monoclinic Cd7CuPt2O12 (space group C2, #5), paired Cd-on-Cu and Cu-on-Cd antisites, charge: 0; ML-r²SCAN; site-exchange energy for two neighboring atoms: 0.1 eV